Surrogate-model predictions

ML-r²SCAN+rVV10 run on GeF2(101) deposited on YCrO3(110) finished: work of interfacial separation = 1.2 J/m^2
ML-r²SCAN+rVV10 run on P63/mmc Tc(10-10) on C2/m BiSe2(10-1) (remark: this method failed a lab check: work of separation) finished: work of interfacial separation = 3 J/m^2
ML-r²SCAN+rVV10 run on orthorhombic BiVO4(010) deposited on Ba2ZrO4(110) finished: work of interfacial separation = 1.2 J/m^2
ML-r²SCAN+rVV10 run on AgCuS(001) deposited on ZnSe(111)A finished: work of interfacial separation = 1.5 J/m^2
ML-r²SCAN+rVV10 run on NbIr3(100) deposited on PtSb(10-10) finished: work of interfacial separation = 3.1 J/m^2
ML-r²SCAN+rVV10 run on Mo3Ga(100) deposited on LaTe(100) finished: work of interfacial separation = 2 J/m^2
ML-r²SCAN+rVV10 run on Sc(0001) on top of OsB2(210) (remark: this method has passed no lab check, and failed one on pairs that react) finished: work of separation (WoS) = 4.3 J/m^2
ML-r²SCAN+rVV10 run on Cu3Au(111) on top of W-terminated WC(0001) (remark: this method has passed no lab check, and failed one on pairs that react) finished: work of separation (WoS) = 4 J/m^2
ML-r²SCAN+rVV10 run on Ir(111) on top of PtSi(210) (remark: this method has passed no lab check, and failed one on pairs that react) finished: work of separation (WoS) = 3.6 J/m^2
ML-r²SCAN+rVV10 run on LaBi(100) deposited on PbS(100) (remark: this method failed a lab check: work of separation) finished: work of interfacial separation = 0.8 J/m^2
ML-r²SCAN+rVV10 run on Nb(100) deposited on Th(110) finished: work of interfacial separation = 3 J/m^2
ML-r²SCAN+rVV10 run on LaCu2(10-11) deposited on Pm(0001) finished: work of interfacial separation = 2.2 J/m^2
ML-r²SCAN+rVV10 run on Fe2B(101) deposited on Lu(0001) finished: work of interfacial separation = 3.8 J/m^2
ML-r²SCAN+rVV10 run on PaAs(100) deposited on Ti2AlN(0001) finished: work of interfacial separation = 3.2 J/m^2
ML-r²SCAN+rVV10 run on NiPS3(001) deposited on Ba5Nb4O15(0001) finished: work of interfacial separation = 0.5 J/m^2
ML-r²SCAN+rVV10 run on I4122 CdAs2(100) on Cmc21 Si2N2O(110) finished: work of interfacial separation = 1.1 J/m^2